{"compound": "Rh4CaGe6", "space_group": "I-42m", "method": "ML-r2SCAN", "C44 [GPa]": 68}
{"compound": "NaAuF4", "space_group": "I4/mcm", "method": "ML-r2SCAN", "C44 [GPa]": 22}
{"compound": "NpCa2SrTe4", "space_group": "P2/m", "method": "ML-r²SCAN+rVV10", "C44 [GPa]": 36}
{"compound": "Ta12O29", "space_group": "C2/m", "method": "ML-r2SCAN", "C44 [GPa]": 49}
{"compound": "Fe2V5CaO16", "space_group": "C222_1", "method": "ML-r²SCAN+U", "C44 [GPa]": 31}
{"compound": "Ag2SbF8", "space_group": "P2/m", "method": "ML-r²SCAN+rVV10", "C44 [GPa]": 6}
{"compound": "ZnGaIrPt", "space_group": "Pmmm", "method": "ML-r2SCAN", "C44 [GPa]": 95}
{"compound": "V4SnC2P", "space_group": "F222", "method": "ML-r2SCAN", "C44 [GPa]": 116}